At the ML-r2SCAN level, AuSn₂AlMn₄S₁₀ (C2/m, no. 12) shows a ρ of 4.5 g/cc. At the ML-r2SCAN+rVV10 level, K5B6C2N4 (P-3) shows a ρ of 1.8 g/cc. According to ML-HSEsol, La₃BO₃N₂ (Pnma, no. 62) has a ρ of 6.5 g/cc. At the ML-r2SCAN level, Ta₂CdBa₃O₉ (P-3c1, no. 165) shows a ρ of 7.8 g/cc.